Properties predicted by machine learning for possibly hypothetical materials (not first-principles results).

LaNdZr₂Ni₂ (P3̄m1, No. 164) was studied in ML-r²SCAN, where its rigidity modulus equals 21.3 GPa.

AgAs₃S₅ (C2/m, No. 12) was studied in ML-HSE06, where its high-frequency relative permittivity equals 13.8.

a (0001)-oriented Ca₃AlZr₄N₇ surface (P3m1, No. 156) was studied in ML-PBEsol, where its E_surf equals 1.17 J/m^2.

Within ML-r²SCAN, the (011) surface of SrCaH4WN4 (P21) is found to have an IP of 3.83 eV.

Within ML-r2SCAN+rVV10, Na(110) on LaInO3(010) (orthorhombic perovskite structure) (remark: this method failed a lab check) is found to have an interfacial cleavage energy of 1.97 J/m^2.

Sn₂CdUS₆ (R3, No. 146) was studied in ML-r2SCAN+rVV10, where its hole eff. mass equals 1.45 m₀.

Within ML-r²SCAN, a (101̄4)-oriented CaThAs₂ surface (R3̄m, No. 166) is found to have an IP of 4.19 eV.

ZnAlNOF₆ (P3, No. 143) was studied in ML-r²SCAN, where its hole eff. mass equals 18.6 m₀.

CaSn₂O₅ (Pbam, No. 55) was studied in ML-r²SCAN, where its average lattice thermal conductivity κ_L at room temperature without isotope scattering (Boltzmann transport equation, r2SCAN) equals 2.29 W/m-K.

Within ML-r2SCAN+U, TiV₆PbO₁₆ (R3̄, No. 148) is found to have an electron effective mass m* of 9.1 m₀.

Within ML-r2SCAN with HSE06's shift, glassy Ge₁₉Se₂₆Te₅₅ (remark: a learned potential made the glass; this method failed a lab check) is found to have an estimated Tauc gap of 0.84 eV.

Within ML-r²SCAN, amorphous Zn35Al28Sn23La14 oxide (remark: a learned potential made the glass) is found to have a static dielectric constant ε_0 of 14.2.

Potassium replacing barium (K_{Ba}) in BaZrO₃ (R3̄c, No. 167) was studied in ML-HSE06 (remark: further charges may be stable), where its ε(+/0) − E_v equals 0.42 eV.

HfSe₂ monolayer/Mg(101̄0) was studied in ML-r2SCAN+rVV10, where its unrelaxed work of adhesion equals 0.64 J/m^2.

Ca₃ZnIn₆I₂Cl₁₂ (C2/m, No. 12) (at 300 K) was studied in ML-r2SCAN+rVV10, where its phonon thermal conductivity of the isotopically pure crystal equals 0.39 W/m-K.

Within ML-r2SCAN+rVV10, Cd(0001)/Zr-terminated SrZrO₃(101) (remark: this method failed a lab check) is found to have an interfacial cleavage energy of 0.69 J/m^2.